Estimates for ideal, clean interfaces

{"compound": "TaGe2 (0001) (P6222)/Bi4Te3 (10-14) (R-3m) interface", "method": "surrogate r2SCAN+rVV10", "remark": "this method failed a lab check: work of separation", "ideal work of separation (W_sep) [J m⁻²]": 1.2}
{"compound": "ZrTe3 (001) (P21/m)/ScAs (100) (Fm-3m) interface", "method": "surrogate r2SCAN+rVV10", "ideal work of separation (W_sep) [J m⁻²]": 0.6}
{"compound": "NiSi2 (111) (Fm-3m)/MoS2 (0001) (P63/mmc) interface", "method": "surrogate r2SCAN+rVV10", "remark": "this method failed a lab check: work of separation", "ideal work of separation (W_sep) [J m⁻²]": 0.4}
{"compound": "AgAlO2 (10-10) (P63/mmc)/AgScO2 (0001) (R-3m) interface", "method": "surrogate r2SCAN+rVV10", "ideal work of separation (W_sep) [J m⁻²]": 0.9}
{"compound": "HfSi (001) (Pnma)/Ti2N (111) (P42/mnm) interface", "method": "surrogate r2SCAN+rVV10", "ideal work of separation (W_sep) [J m⁻²]": 3.2}
{"compound": "TiN (001) coating on Ta-terminated TaB2 (0001)", "method": "surrogate r2SCAN+rVV10", "remark": "this method has passed no lab check, and failed one on pairs that react", "separation work [J m⁻²]": 2.8}
{"compound": "NbB (010) (Cmcm)/La (0001) (P63/mmc) interface", "method": "surrogate r2SCAN+rVV10", "ideal work of separation (W_sep) [J m⁻²]": 3.1}
{"compound": "Th (111) (Fm-3m)/SnTe (100) (Fm-3m) interface", "method": "surrogate r2SCAN+rVV10", "remark": "this method failed a lab check: work of separation", "ideal work of separation (W_sep) [J m⁻²]": 2.1}
{"compound": "In (110) (I4/mmm)/La (111) (Fm-3m) interface", "method": "surrogate r2SCAN+rVV10", "ideal work of separation (W_sep) [J m⁻²]": 2}
{"compound": "Fm-3m HfB12(110) on Pm-3m RuAl(110)", "method": "surrogate r2SCAN+rVV10", "ideal work of separation (W_sep) [J m⁻²]": 5.2}
{"compound": "HfRu (110) (Pm-3m)/TeO3 (10-11) (R-3c) interface", "method": "surrogate r2SCAN+rVV10", "remark": "this method failed a lab check: work of separation", "ideal work of separation (W_sep) [J m⁻²]": 6.2}
{"compound": "TiGe2 (111) (Fddd)/YGe3 (010) (Cmcm) interface", "method": "surrogate r2SCAN+rVV10", "ideal work of separation (W_sep) [J m⁻²]": 2.3}
{"compound": "I4/mmm NbGa3(001) on R-3m SrSn2As2(0001)", "method": "surrogate r2SCAN+rVV10", "ideal work of separation (W_sep) [J m⁻²]": 1.2}
{"compound": "YIr2 (100) (Fd-3m)/Re (10-10) (P63/mmc) interface", "method": "surrogate r2SCAN+rVV10", "ideal work of separation (W_sep) [J m⁻²]": 4.3}
{"compound": "Hf3Ge2 (110) (P4/mbm)/MoN (11-20) (P63mc) interface", "method": "surrogate r2SCAN+rVV10", "ideal work of separation (W_sep) [J m⁻²]": 4}
{"compound": "ScSe (100) (Fm-3m)/Pd (110) (Fm-3m) interface", "method": "surrogate r2SCAN+rVV10", "ideal work of separation (W_sep) [J m⁻²]": 3.3}
{"compound": "R-3 Mo3Te4(10-11) on Im-3m Mo(100)", "method": "surrogate r2SCAN+rVV10", "ideal work of separation (W_sep) [J m⁻²]": 2.8}
{"compound": "I4/mmm Pa(110) on P4/nmm InBi(102)", "method": "surrogate r2SCAN+rVV10", "ideal work of separation (W_sep) [J m⁻²]": 1.8}
{"compound": "LaPb3 (110) (Pm-3m)/NiS (02-21) (R3m) interface", "method": "surrogate r2SCAN+rVV10", "ideal work of separation (W_sep) [J m⁻²]": 1.9}
{"compound": "ThSe (100) (Fm-3m)/CuS2 (100) (Pa-3) interface", "method": "surrogate r2SCAN+rVV10", "ideal work of separation (W_sep) [J m⁻²]": 3.3}
{"compound": "Fm-3m Xe(111) on R-3m Bi2Te3(0001)", "method": "surrogate r2SCAN+rVV10", "ideal work of separation (W_sep) [J m⁻²]": 0.2}
{"compound": "R-3m PdCoO2(01-12) on I-42d ZnCN2(110)", "method": "surrogate r2SCAN+rVV10", "remark": "this method failed a lab check: work of separation", "ideal work of separation (W_sep) [J m⁻²]": 1.1}
{"compound": "ThGe (100) (Fm-3m)/Cr3C2 (001) (Pnma) interface", "method": "surrogate r2SCAN+rVV10", "ideal work of separation (W_sep) [J m⁻²]": 3.1}
{"compound": "TiO (20-1) (C2/m)/AuI (001) (P42/ncm) interface", "method": "surrogate r2SCAN+rVV10", "remark": "this method failed a lab check: work of separation", "ideal work of separation (W_sep) [J m⁻²]": 1.2}
{"compound": "Pd (110) (Fm-3m)/BaNbO3 (100) (Pm-3m) interface", "method": "surrogate r2SCAN+rVV10", "ideal work of separation (W_sep) [J m⁻²]": 2.6}
{"compound": "Pd (111) coating on ZrN (001)", "method": "surrogate r2SCAN+rVV10", "remark": "this method has passed no lab check, and failed one on pairs that react", "separation work [J m⁻²]": 3.6}
{"compound": "ScSi (010) (Cmcm)/MgTe (10-10) (P63mc) interface", "method": "surrogate r2SCAN+rVV10", "remark": "this method failed a lab check: work of separation", "ideal work of separation (W_sep) [J m⁻²]": 0.9}
{"compound": "C2/m Ni3Sn4(100) on Pm-3m VIr3(100)", "method": "surrogate r2SCAN+rVV10", "ideal work of separation (W_sep) [J m⁻²]": 4.1}
{"compound": "TaC (100) (Fm-3m)/Nb3Al2C (100) (P4132) interface", "method": "surrogate r2SCAN+rVV10", "ideal work of separation (W_sep) [J m⁻²]": 3.2}
{"compound": "Ta (100) (Im-3m)/CsPbF3 (100) (Pm-3m) interface", "method": "surrogate r2SCAN+rVV10", "remark": "this method failed a lab check: work of separation", "ideal work of separation (W_sep) [J m⁻²]": 1.8}
{"compound": "Sb (0001) (R-3m)/Co2MnSn (111) (Fm-3m) interface", "method": "surrogate r2SCAN+rVV10", "ideal work of separation (W_sep) [J m⁻²]": 2.3}
{"compound": "PdSb2 (110) (Pa-3)/NbN (100) (Fm-3m) interface", "method": "surrogate r2SCAN+rVV10", "ideal work of separation (W_sep) [J m⁻²]": 1.5}